compound, symmetry, case, method, surface energy σ [J m-2]
Cs3Sc2PuTe6, C2/m, (001) surface, ML-DFT (r2SCAN), 0.30
Mn7Sr2P6, "P-421m, tetragonal", (0 0 1) facet, ML-DFT (r2SCAN), 0.91
BeSe (beryllium selenide), "P1, triclinic", (1 1 1) facet, ML-DFT (r2SCAN), 0.54
La2TiPt4Ge3, P-4m2, (112) surface, ML-DFT (r2SCAN), 1.16
Ca4SbPO, "I4mm, tetragonal", (0 0 1) facet, ML-r²SCAN+rVV10, 0.66
AgAlS2, I-42d, (102) surface, ML-r²SCAN+rVV10, 0.74
Re2GaAl, P4mm, (001) surface, ML-DFT (r2SCAN), 1.74
Ga2Na2As3, "P21/c, monoclinic", (0 0 1) facet, ML-DFT (r2SCAN), 0.42